Sc4C3 (R-3m, rhombohedral) | ML-DFT-r2SCAN | heat of formation -0.55 eV per atom